Learned estimates of DFT results for possibly hypothetical materials (not calculations).

ZnO/Hg0.25Mg0.75O on Mg0.1875Zn0.8125O(0001) was studied in ML-HSE06+SOC (remark: this method failed a lab check), where its electron barrier from the first layer into the second equals 0.0 eV.

Within ML-r2SCAN+rVV10, the K₆Sb₂Se₃O₃ (201) surface (P2₁3) is found to have an ionization potential of 3.6 eV.